Surrogate-model predictions (not calculations).

| Formula | Space group | Method | Efficiency of an ideal solar cell 0.5 μm thick by direct absorption [%] |
|---|---|---|---|
| aluminium hydroxide (Al(OH)₃) | No. 176 | ML-r2SCAN shifted to the HSE06 gap | 0.0 |
| GdSc₂H₆S₆Cl₃ | No. 82 | ML-r2SCAN+rVV10 shifted to the HSE06 gap | 0.1 |
| Pb2S5 | Pbcn | ML-r2SCAN shifted to the HSE06 gap | 21.8 |
| Y₃TaV₂O₁₂ | No. 2 | ML-r2SCAN+rVV10 shifted to the HSE06 gap | 0.1 |
| K₂BaTiS₄ | No. 10 | ML-r2SCAN+rVV10 shifted to the HSE06 gap | 8.0 |
| pyrochlore calcium pyroantimonate | - | ML-r2SCAN shifted to the HSE06 gap | 6.5 |
| FrK₃H₄ | No. 139 | ML-r2SCAN+rVV10 shifted to the HSE06 gap | 1.5 |
| C₈H₁₂MnN₂O₄S | No. 26 | ML-r2SCAN+rVV10 shifted to the HSE06 gap | 0.0 |
| NiSnF₆ | No. 15 | ML-r2SCAN+U shifted to the HSE06 gap | 0.0 |
| LuBSe₃ | No. 1 | ML-r2SCAN+rVV10 shifted to the HSE06 gap | 10.3 |
| BeInScSe₄ | No. 82 | ML-r2SCAN shifted to the HSE06 gap | 5.6 |
| NaH2PO4 | C2/m | ML-r2SCAN shifted to the HSE06 gap | 0.1 |